Surrogate-model predictions (not first-principles results)

Q: What does ML-r2SCAN give for orthorhombic Ba5Ti2Si3F30 (Cmc21)?
A: The gap slope with pressure is 14 meV/GPa.